Surrogate-model predictions

ML-HSE06 predicts that a C interstitial complexed with a substitutional S impurity at the N site in GaN (remark: shallow levels aren't counted) has a (2+/+) charge transition level above the VBM of 1.12 eV.